Estimated by a model fitted to DFT

tetragonal TiGa3 (101)/tetragonal W5Si3 (110) stack by ML-r²SCAN+rVV10 → work of separation 3.81 J m⁻²
B-terminated NbB2 (0001) with a Tl (0001) overlayer by ML-r²SCAN+rVV10 (remark: this method has passed no lab check, and failed one on pairs that react) → work of separation 1.52 J m⁻²
cubic ErAs (100)/hexagonal Ta2GaC (0001) stack by ML-r²SCAN+rVV10 → work of separation 2.68 J m⁻²
P42/mnm TaO2(100) on Pca21 ZrO2(210) by ML-r²SCAN+rVV10 (remark: this method failed a lab check: work of separation) → work of separation 2.17 J m⁻²
hexagonal BaAg5 (0001)/cubic PrB6 (111) stack by ML-r²SCAN+rVV10 → work of separation 1.6 J m⁻²
cubic LaTe (100)/trigonal Te (10-10) stack by ML-r²SCAN+rVV10 (remark: this method failed a lab check: work of separation) → work of separation 1.18 J m⁻²
P-62m Yb3Si5(10-11) on Fm-3m Ag(110) by ML-r²SCAN+rVV10 → work of separation 2.02 J m⁻²
LiF (001) with a Zn (0001) overlayer by ML-r²SCAN+rVV10 (remark: this method failed a lab check: a work of adhesion's change between two substrates) → work of separation 0.25 J m⁻²
cubic TmMg (100)/trigonal MgAl2C2 (10-11) stack by ML-r²SCAN+rVV10 (remark: this method failed a lab check: work of separation) → work of separation 1.99 J m⁻²
cubic Na (100)/cubic SrTiO3 (110) stack by ML-r²SCAN+rVV10 (remark: this method failed a lab check: work of separation) → work of separation 0.77 J m⁻²
tetragonal ZnSnSb2 (101)/tetragonal CoF2 (100) stack by ML-r²SCAN+rVV10 → work of separation 0.56 J m⁻²
cubic HfW2 (100)/orthorhombic BaAu2P4 (001) stack by ML-r²SCAN+rVV10 (remark: this method failed a lab check: work of separation) → work of separation 4.36 J m⁻²
hexagonal Cd (10-10)/hexagonal K3Sb (10-10) stack by ML-r²SCAN+rVV10 (remark: this method failed a lab check: work of separation) → work of separation 0.53 J m⁻²
trigonal SiTe2 (10-10)/hexagonal Lu (10-11) stack by ML-r²SCAN+rVV10 → work of separation 2.78 J m⁻²
cubic LaSn3 (100)/hexagonal Hf5Al3N (10-10) stack by ML-r²SCAN+rVV10 → work of separation 2.29 J m⁻²
tetragonal Ta4N5 (001)/cubic MgPd (100) stack by ML-r²SCAN+rVV10 → work of separation 2.48 J m⁻²
cubic LaS (100)/SiC (100) (F-43m) stack by ML-r²SCAN+rVV10 (remark: this method failed a lab check: work of separation) → work of separation 3.35 J m⁻²
cubic LaSb (100)/hexagonal CdS (10-10) stack by ML-r²SCAN+rVV10 (remark: this method failed a lab check: work of separation) → work of separation 0.76 J m⁻²
cubic AcH2 (111)/cubic TmIn3 (111) stack by ML-r²SCAN+rVV10 → work of separation 1.37 J m⁻²
Pm-3m ScRh3(110) on P4/mmm FePt(100) by ML-r²SCAN+rVV10 → work of separation 5.85 J m⁻²
cubic Au (111)/monoclinic HfS3 (001) stack by ML-r²SCAN+rVV10 (remark: this method failed a lab check: work of separation) → work of separation 0.54 J m⁻²
cubic Mo (110)/monoclinic Zn2V2O7 (111) stack by ML-r²SCAN+rVV10 (remark: this method failed a lab check: work of separation) → work of separation 2.63 J m⁻²
trigonal Mg3Sb2 (10-11)/orthorhombic ZnO2H2 (010) stack by ML-r²SCAN+rVV10 → work of separation 1.16 J m⁻²
cubic Au (111)/trigonal SiTe2 (10-10) stack by ML-r²SCAN+rVV10 → work of separation 0.88 J m⁻²
Cmcm NbB(111) on P63/mmc Tm(10-10) by ML-r²SCAN+rVV10 → work of separation 3.5 J m⁻²
cubic Co (110)/hexagonal LaCu2 (10-11) stack by ML-r²SCAN+rVV10 → work of separation 3.06 J m⁻²
orthorhombic HfGe2 (001)/cubic PrPt2 (110) stack by ML-r²SCAN+rVV10 → work of separation 2.96 J m⁻²
P-3m1 CaZn2As2(0001) on Fm-3m RbBr(100) by ML-r²SCAN+rVV10 → work of separation 0.36 J m⁻²
cubic PtIn2 (111)/cubic CdSe (111)A stack by ML-r²SCAN+rVV10 (remark: this method failed a lab check: work of separation) → work of separation 0.97 J m⁻²
orthorhombic W2C (101)/orthorhombic Zr3AlN (001) stack by ML-r²SCAN+rVV10 → work of separation 4.53 J m⁻²
tetragonal CrO2 (110)/orthorhombic Ag2BaSnS4 (010) stack by ML-r²SCAN+rVV10 (remark: this method failed a lab check: work of separation) → work of separation 0.68 J m⁻²
hexagonal TaB2 (10-11)/hexagonal Be (0001) stack by ML-r²SCAN+rVV10 → work of separation 2.64 J m⁻²